{"compound": "Mg2CdTeS2", "space_group": "Pnma, No. 62", "method": "ML-HSE06 hybrid DFT", "high-frequency dielectric constant": 4.7}
{"compound": "Hf3Rh5/Ge(110)", "method": "ML-r2SCAN with HSE06 band edges", "remark": "this method failed a lab check", "Schottky barrier height for electrons [eV]": 0.6}
{"compound": "RaSi2O2N2(100) slab", "space_group": "Pbcn, No. 60", "system": "from the bulk band edges", "method": "ML-HSE06 hybrid DFT", "valence band maximum below the vacuum level [eV]": 3.1}
{"compound": "TbTaLa2", "space_group": "Cmcm", "system": "(131) surface", "method": "ML-r2SCAN meta-GGA", "work function [eV]": 3.0}